# Approximate values from a learned model for materials that may not exist (not first-principles results)

ML-r2SCAN+rVV10 with HSE06 band edges gives an InSe(0001) [P63/mmc]/cubic Cu3TaSe4(110) stack a valence-band edge of InSe above that of Cu3TaSe4 of -0.74 eV. ML-r2SCAN+rVV10 with HSE06 band edges predicts that a cubic Mg3P2(110)/cubic InP(110) stack has a valence-band edge of Mg3P2 above that of InP of -0.65 eV. ML-r2SCAN+rVV10 with HSE06 band edges predicts that a γ-Mg2GeO4(110)/B3 BeTe(110) stack has a valence-band edge of Mg2GeO4 above that of BeTe of -3.50 eV. ML-r2SCAN+rVV10 with HSE06 band edges predicts that an orthorhombic Si2CN4(100)/trigonal PtS2(0001) stack has a valence-band edge of Si2CN4 above that of PtS2 of -1.23 eV. ML-r2SCAN+rVV10 with HSE06 band edges gives a rhombohedral BaTiF6(11-20)/orthorhombic CaSc2O4(001) stack a valence-band edge of BaTiF6 above that of CaSc2O4 of -3.68 eV. ML-r2SCAN+rVV10 with HSE06 band edges gives a tetragonal Ca4As2O(001)/hexagonal MoSe2(0001) stack a valence-band edge of Ca4As2O above that of MoSe2 of 0.79 eV. ML-r2SCAN+rVV10 with HSE06 band edges gives an orthorhombic LaYO3(001)/orthorhombic LaFeO3(100) stack a valence-band edge of LaYO3 above that of LaFeO3 of -0.62 eV. ML-r2SCAN+rVV10 with HSE06 band edges gives an orthorhombic Sr2Si(010)/cubic AlSb(110) stack a valence-band edge of Sr2Si above that of AlSb of 0.23 eV. ML-r2SCAN+rVV10 with HSE06 band edges gives a rhombohedral NaHF2(01-12)/trigonal SiO2(10-10) stack a valence-band edge of NaHF2 above that of SiO2 of -1.01 eV. ML-r2SCAN+rVV10 with HSE06 band edges gives a tetragonal PrOI(001)/rhombohedral Ba2NF(10-14) stack (remark: 4f levels left out) a valence-band edge of PrOI above that of Ba2NF of -3.16 eV. ML-r2SCAN+rVV10 with HSE06 band edges predicts that a cubic GaAs(100)/trigonal HfS2(0001) stack has a valence-band edge of GaAs above that of HfS2 of 1.68 eV. ML-r2SCAN+rVV10 with HSE06 band edges gives Fm-3m K2O(111) on P42/mnm SnO2(101) a valence-band edge of K2O above that of SnO2 of 2.44 eV. ML-r2SCAN+rVV10 with HSE06 band edges predicts that a cubic Rb2O(111)/hexagonal InGaO3(0001) stack has a valence-band edge of Rb2O above that of InGaO3 of 3.10 eV. ML-r2SCAN+rVV10 with HSE06 band edges predicts that a hexagonal K3As(10-10)/cubic SiGe(110) stack has a valence-band edge of K3As above that of SiGe of -0.20 eV. ML-r2SCAN+rVV10 with HSE06 band edges gives an α-Li2O(111)/tetragonal BaHI(001) stack a valence-band edge of Li2O above that of BaHI of 1.20 eV. ML-r2SCAN+rVV10 with HSE06 band edges predicts that Fm-3m SnTe(110) on Fm-3m PbSe(100) has a valence-band edge of SnTe above that of PbSe of 0.54 eV. ML-r2SCAN+rVV10 with HSE06 band edges predicts that a hexagonal InGaO3(11-20)/cubic CdTe(110) stack has a valence-band edge of InGaO3 above that of CdTe of -2.24 eV. ML-r2SCAN+rVV10 with HSE06 band edges gives I4/mmm CaO2(001) on P41212 SiO2(100) a valence-band edge of CaO2 above that of SiO2 of 1.73 eV. ML-r2SCAN+rVV10 with HSE06 band edges gives a cubic CdTe(110)/orthorhombic Sb2Se3(100) stack a valence-band edge of CdTe above that of Sb2Se3 of 0.27 eV. ML-r2SCAN+rVV10 with HSE06 band edges predicts that an ε-GaSe(0001)/triclinic HfZrO4(001) [baddeleyite (001)] stack has a valence-band edge of GaSe above that of HfZrO4 of 2.48 eV. ML-r2SCAN+rVV10 with HSE06 band edges predicts that a monoclinic SrBiO3(011)/monoclinic NiPS3(001) stack has a valence-band edge of SrBiO3 above that of NiPS3 of 1.69 eV. ML-r2SCAN+rVV10 with HSE06 band edges gives a cubic GaAs(110)/cubic HfPdSn(110) stack a valence-band edge of GaAs above that of HfPdSn of -0.40 eV. ML-r2SCAN+rVV10 with HSE06 band edges predicts that an orthorhombic GeSe(100)/rhombohedral CdCN2(01-12) stack has a valence-band edge of GeSe above that of CdCN2 of 0.75 eV. ML-r2SCAN+rVV10 with HSE06 band edges predicts that I-42d CuAlS2(101) on P42/mmc PtS(100) has a valence-band edge of CuAlS2 above that of PtS of -0.45 eV. ML-r2SCAN+rVV10 with HSE06 band edges gives an orthorhombic TlF3(010)/tetragonal CuInSe2(101) stack a valence-band edge of TlF3 above that of CuInSe2 of -3.48 eV. ML-r2SCAN+rVV10 with HSE06 band edges predicts that an orthorhombic ScAlN2(100) [wurtzite (11-20)]/TiO2(100) [P42/mnm] stack, fit 2 has a valence-band edge of ScAlN2 above that of TiO2 of 1.34 eV. ML-r2SCAN+rVV10 with HSE06 band edges gives Fm-3m RbCl(100) on P3121 Se(10-10) a valence-band edge of RbCl above that of Se of -1.88 eV. ML-r2SCAN+rVV10 with HSE06 band edges predicts that an ilmenite-type CaSnO3(01-12)/tetragonal SrCu2O2(100) stack has a valence-band edge of CaSnO3 above that of SrCu2O2 of -2.09 eV. ML-r2SCAN+rVV10 with HSE06 band edges predicts that a monoclinic As2Te3(100)/rhombohedral YOF(01-12) stack has a valence-band edge of As2Te3 above that of YOF of 2.83 eV. ML-r2SCAN+rVV10 with HSE06 band edges predicts that a cubic Si(100)/rhombohedral RbErO2(10-14) stack (remark: 4f levels left out) has a valence-band edge of Si above that of RbErO2 of 3.10 eV. ML-r2SCAN+rVV10 with HSE06 band edges predicts that an orthorhombic perovskite BaTiO3(100)/tetragonal CuInS2(110) stack has a valence-band edge of BaTiO3 above that of CuInS2 of -2.18 eV. ML-r2SCAN+rVV10 with HSE06 band edges gives a tetragonal PrSF(001)/B1 KI(110) stack (remark: 4f levels left out) a valence-band edge of PrSF above that of KI of 0.05 eV.